Surrogate-model predictions

formula  functional  remark  interfacial work of separation [J m⁻²]
TiAl(101) on SrO-ended SrTiO3(001) (cubic perovskite structure)  ML-predicted r2SCAN+rVV10  this method failed a lab check: a work of adhesion's change between two substrates  0.98
P3121 BeF2(10-10) on C2/c ZnSiO3(100)  ML-predicted r2SCAN+rVV10  -  0.88
tetragonal InGaSb$_{2}$ (001) [zincblende (100)]/cubic SrS (100) junction  ML-predicted r2SCAN+rVV10  -  0.7
FeSi-type PdGa (110)/monoclinic Ni$_{3}$Sn$_{4}$ (001) junction  ML-predicted r2SCAN+rVV10  -  2.08
Pm-3m HfRu(110) on P63/mmc MoTe2(0001)  ML-predicted r2SCAN+rVV10  this method failed a lab check: work of separation  1.39
orthorhombic Pd$_{7}$Se$_{4}$ (100)/tetragonal Pt$_{2}$Si (112) junction  ML-predicted r2SCAN+rVV10  -  2.42
P4/mmm Sr2Nb5O9(001) on Pnma Ca2SiO4(100)  ML-predicted r2SCAN+rVV10  this method failed a lab check: work of separation  1.08
P63/mmc Lu(0001) on Pm-3m SmRh(111)  ML-predicted r2SCAN+rVV10  -  3.36
CsCl-type VTc (100)/orthorhombic Cu$_{2}$GeTe$_{3}$ (101) junction  ML-predicted r2SCAN+rVV10  -  3.19
Pm-3m Ba3SnO(110) on R-3m SrCN2(01-12)  ML-predicted r2SCAN+rVV10  this method failed a lab check: work of separation  0.65
cubic Sc$_{3}$InN (100)/cubic Ge (100) junction  ML-predicted r2SCAN+rVV10  this method failed a lab check: work of separation  2.22
cubic Ca (100)/tetragonal SrHBr (001) junction  ML-predicted r2SCAN+rVV10  this method failed a lab check: work of separation  0.25
cubic Cs$_{2}$GeF$_{6}$ (110)/cubic GeTe (110) junction  ML-predicted r2SCAN+rVV10  -  0.26
cubic Ti$_{2}$C (100)/orthorhombic NiSi (111) junction  ML-predicted r2SCAN+rVV10  -  3.62
Al (001) in contact with HfSiO$_{4}$ (101) (zircon structure)  ML-predicted r2SCAN+rVV10  this method failed a lab check: a work of adhesion's change between two substrates  1.21
cubic Cs$_{2}$TeBr$_{6}$ (111)/trigonal HfSe$_{2}$ (0001) junction  ML-predicted r2SCAN+rVV10  -  0.24
tetragonal AgLaOS (102)/tetragonal Sr$_{3}$Ti$_{2}$O$_{7}$ (001) junction  ML-predicted r2SCAN+rVV10  -  1.01
MgCu2-type HfMo$_{2}$ (100)/face-centered cubic Au (111) junction  ML-predicted r2SCAN+rVV10  -  3.92
tetragonal MgH$_{2}$ (100)/orthorhombic SrH$_{2}$ (100) junction  ML-predicted r2SCAN+rVV10  -  0.73
P6422 TaSi2(0001) on P63/mcm Zr5Ge3(0001)  ML-predicted r2SCAN+rVV10  -  3.61
orthorhombic ScGe (111)/cubic NdSe (100) junction  ML-predicted r2SCAN+rVV10  -  1.28
P-421m BaS3(001) on I-42m Zr3GeO8(001)  ML-predicted r2SCAN+rVV10  -  0.66
Im-3m W(100) on C2/c Ta2O5(110)  ML-predicted r2SCAN+rVV10  this method failed a lab check: work of separation  2.41
rhombohedral LaAlO$_{3}$ (11$\bar{2}$0)/monoclinic ScTaO$_{4}$ (110) junction  ML-predicted r2SCAN+rVV10  -  2.08
hexagonal Ru (0001)/matlockite-type CaHBr (001) junction  ML-predicted r2SCAN+rVV10  this method failed a lab check: work of separation  0.37
MAX-phase V$_{2}$GaC (0001)/trigonal BaMg$_{2}$P$_{2}$ (10$\bar{1}$1) junction  ML-predicted r2SCAN+rVV10  this method failed a lab check: work of separation  1.87
orthorhombic CrB (111)/cubic TbHg (111) junction  ML-predicted r2SCAN+rVV10  -  3.05
orthorhombic RuB$_{2}$ (001)/cubic LuPd (100) junction  ML-predicted r2SCAN+rVV10  -  3.82
tetragonal Mo$_{2}$N (001)/monoclinic Li$_{3}$TaO$_{4}$ (001) junction  ML-predicted r2SCAN+rVV10  this method failed a lab check: work of separation  2.74
tetragonal MoSi$_{2}$ (001)/CrB-type NiB (010) junction  ML-predicted r2SCAN+rVV10  -  3.15
orthorhombic Ir$_{2}$Si (100)/tetragonal Ta$_{2}$Ni (101) junction  ML-predicted r2SCAN+rVV10  -  5.97
CoAl (110) in contact with LaScO$_{3}$ (010) (orthorhombic perovskite structure)  ML-predicted r2SCAN+rVV10  this method failed a lab check: a work of adhesion's change between two substrates  1.38